Estimated by a model fitted to DFT

| Crystal | Functional | Remark | Result |
|---|---|---|---|
| I4/mmm Pa(110) on Ccce AuSn4(001) | ML-estimated r²SCAN+rVV10 | - | separation work 2.39 J/m2 |
| Pd3B(001)/Zn2PN3(100) stack | ML-estimated r²SCAN+rVV10 | this method failed a lab check: work of separation | separation work 1.89 J/m2 |
| Ca(001) bonded to Zr-terminated SrZrO3(010) (orthorhombic perovskite type) | ML-estimated r²SCAN+rVV10 | this method failed a lab check: a work of adhesion's change between two substrates | ideal work of separation (W_sep) 1.11 J/m2 |
| HfMo2(110)/HfB12(110) stack | ML-estimated r²SCAN+rVV10 | - | separation work 6.68 J/m2 |